Within ML-r2SCAN, the (210) face of InSi7Sn16 (P2_1/m) is found to have a workfunction of 4.39 eV.
The (01-1) face of Ca4N4Pd (P-1) was studied in ML-r2SCAN, where its workfunction equals 2.87 eV.
The (11-20) face of Cd2N3Ti4 (P6_3mc) was studied in ML-r2SCAN+D4, where its workfunction equals 3.57 eV.
Within ML-r2SCAN, the (0001) surface of Ti2Mo2C3 (R-3m) is found to have a workfunction of 4.68 eV.